Machine-learning estimates, not calculations

ML-predicted HSE06 gives Ge on Si's site next to Li on C's site in 4H-SiC [P63mc] a binding energy (positive if they attract) (Ge_Si(0) + Li_C(-2) → Ge_Si–Li_C(-2)) of 0.27 eV. ML-HSE06 gives the Li_Zn–Mg_Ga center in Ga1 In1 O4 Zn1 [P2/m] (ordered alloy phase) (remark: shallow levels aren't counted) a transition level below conduction band (0/-1) of 2.39 eV. ML-predicted HSE06 predicts that Mn on Ga's site next to Zr on Ga's site in wurtzite GaN [P63mc] (remark: shallow levels aren't counted) has a transition level above valence band (+2/+1) of 0.41 eV. ML-estimated HSE06 predicts that the Ca_Ge–Cu_i center in α-quartz GeO2 [P3_121] has a binding energy (positive if they attract) (Ca_Ge(0) + Cu_i(+2) → Ca_Ge–Cu_i(+2)) of 1.36 eV.